Estimates for ideal, clean interfaces

## Fm-3m ScB12(110) on P42/mnm V8N(100)
ML-r2SCAN+rVV10 results
work of separation: 6.04 J/m²

## bct indium(101) with a trigonal silicon ditelluride (0001) overlayer
ML-r2SCAN+rVV10 results
work of separation: 0.72 J/m²

## Na(110) on AlN(11−20) (wurtzite structure)
ML-r2SCAN+rVV10 results
remark: this method failed its lab check
work of separation: 0.82 J/m²

## L12 NbRh3(110) with a hexagonal LaGa2(0001) overlayer
ML-r2SCAN+rVV10 results
work of separation: 3.95 J/m²